This document contains no calculations or measurements, only machine-learned estimates of what each named method would give. Some random noise has been added.

Estimated HSE06 binding energy (energy released when two neutral defects form a neutral pair) for the nearest-neighbour pair of a vacancy on the O sublattice and Zr occupying one Ge site in quartz-type GeO2: -0.32 eV.
Estimated r2SCAN predicts the interfacial segregation energy (energy at the preferred interface site, taking the semiconductor interior as zero) for VSi2 (CrSi2 type) on Ge(110) with interstitial Mo at the interface (remark: an idealized interface) to be -3.76 eV.
The estimated HSE06 value of the neutral-pair binding energy (positive when the pair is more stable than its separate neutral parts) for Ru on the Al sublattice immediately neighbouring interstitial Ru in θ-Al2O3 is 1.8 eV.
The value we adopt for the estimated r2SCAN+rVV10 relaxed work of separation (impurity left on the energetically preferred surface) of Cu(111) on rutile-type IrO2(101) with Cl at 4.1 atoms per nm² between them (remark: this method has passed no lab check, and failed one on pairs that react) is about 1.3 J/m2.
The relaxed separation energy per unit area for the Ru(0001)/BaO-ended BaZrO3(001) (cubic perovskite structure) stack with C at 0.59 monolayer coverage between the layers (remark: this method failed a lab check: a work of adhesion's change between two substrates), according to estimated r2SCAN+rVV10, is 1.3 J/m2.
With estimated r2SCAN+rVV10, the relaxed work of separation (cost per unit area of detaching the film, with the impurity on the more favourable face) for a layer of RuAl(110) on a substrate of SrHfO3(001) (orthorhombic perovskite structure) with 7.4 atoms/nm² of S sandwiched between them (remark: this method failed a lab check: a work of adhesion's change between two substrates) is 0.5 J/m².
Modelling a dopant-vacancy complex of composition Ge3V in silicon with an interstitial Pt atom attached (remark: all defects neutral) with estimated HSE06, one finds that the incremental interstitial binding energy is 4.0 eV.
Evaluating the best-site segregation energy for P occupying one Si site located at the SiGe(001)/Y2In boundary (remark: an idealized interface) with estimated r2SCAN gives -2.0 eV.
Evaluating the total complex binding energy (summed formation energies of the neutral constituents minus that of the neutral cluster) for a monovacancy with two Sb and two Sn substituted in its first shell in germanium with estimated HSE06 gives about 3.8 eV.
The estimated HSE06 binding energy (energy released when two neutral defects form a neutral pair) for ZnSe with C at a site normally held by Zn sitting right next to an empty Se lattice site is 1.9 eV.
The work of separation for TiAl(101) in contact with TaN-ended ε-Fe2N-type Ta2N(11-21) across an interface containing H at 2/3 monolayer coverage (remark: this method has passed no lab check, and failed one on pairs that react), according to estimated r2SCAN+rVV10, is 2.5 J/m2.
The entry for the dopant-decorated vacancy Se3GaV in Ge (Fd-3m) (remark: all defects neutral) records the estimated HSE06 overall binding energy as 6.6 eV.
In the estimated r2SCAN+rVV10 description of NiAl(110) bonded to CoSi2(111) (fluorite structure) with 9.2e14 atoms/cm² of Cl in between (remark: this method has passed no lab check, and failed one on pairs that react), the impurity-modified work of separation is 0.57 J/m².
System: a single Sn2V defect in silicon with interstitial Nb attached; functional: estimated HSE06; neutral-interstitial binding energy: 2.0 eV.
